CaGeN2 (110) on a rhombohedral InSe (0001) substrate was studied in ML-r2SCAN+rVV10 with HSE06 band edges, where its valence band discontinuity ΔE_v (positive if higher in CaGeN2) equals 0.47 eV.